Estimated by a model fitted to DFT

Task: estimate the ML-predicted HSE06 result for Ba migration by the interstitial mechanism in ZrO2 (P21/c) (monoclinic, charge +2).
Answer: migration barrier 2.06 eV

Q: What does ML-estimated r2SCAN give for migration of the Nb_{Si}–v_{Si} pair in SiC (P63mc, no. 186) (4H, net charge 0)?
A: The migration barrier is 5.06 eV.

Task: estimate the ML-estimated r2SCAN result for diffusion of interstitial vanadium in GaP (F-43m, no. 216) (zinc-blende, doubly positive).
Answer: migration barrier 1.41 eV

Task: estimate the estimated HSE06 result for Pd migration by the vacancy mechanism in C (Fd-3m) (diamond-cubic, on C's site, paired with a vacancy of C, charge 0).
Answer: migration barrier 8.39 eV

Task: estimate the ML-r2SCAN result for migration of the C_{Ru}–v_{Ru} pair in Ru (P63/mmc, no. 194) (hcp).
Answer: migration barrier 1.64 eV

Q: What does ML-r2SCAN give for diffusion of interstitial silicon in SnO (P4/nmm, no. 129) (tetragonal, net charge +4)?
A: The migration barrier is 1.42 eV.

Task: estimate the ML-r2SCAN result for Zr migration by the interstitial mechanism in Si (Fd-3m) (diamond-cubic, charge +1).
Answer: migration barrier 2.37 eV

Q: What does ML-HSE06 give for Ca migration by the vacancy mechanism in AlAs (F-43m) (zinc-blende, on Al's site, paired with a vacancy of Al, charge -4)?
A: The migration barrier is 2.12 eV.

Q: What does ML-estimated r2SCAN give for diffusion of interstitial beryllium in ZnTe (F-43m, no. 216) (zinc-blende, doubly positive)?
A: The migration barrier is 0.57 eV.

Q: What does ML-r2SCAN give for migration of the Re_{Cd}–v_{Cd} pair in CdTe (F-43m, no. 216) (zinc-blende, net charge 0)?
A: The migration barrier is 1.77 eV.

Task: estimate the estimated r2SCAN result for migration of the Si_{Se}–v_{Se} pair in ZnSe (F-43m, no. 216) (zinc-blende, doubly negative).
Answer: migration barrier 2.37 eV

Q: What does estimated r2SCAN give for Zr migration by the interstitial mechanism in GaN (P63mc) (wurtzite, charge +2)?
A: The migration barrier is 1.8 eV.